Learned estimates of DFT results for real and hypothetical materials (not calculations).

When the monolayer MoTe2/Tl (10-10) interface is calculated with ML-r2SCAN+rVV10, the unrelaxed work of separation is 0.4 J/m².
When Ag(i) migration in intermetallic Ag2In4Ga (C2/m) (path: the easiest) is calculated with ML-r2SCAN on a learned potential's paths, the migration barrier is 0.2 eV.